Surrogate-model predictions

Task: estimate the ML-predicted r2SCAN+rVV10 result for the fcc Co(100)/NdS(100) interface.
Answer: work of separation 2.01 J/m^2

Task: estimate the ML-predicted r2SCAN+rVV10 result for NiAl(110) on BeAl2O4(101) (olivine structure) (remark: this method failed a lab check: a work of adhesion's change between two substrates).
Answer: work of separation 1.1 J/m^2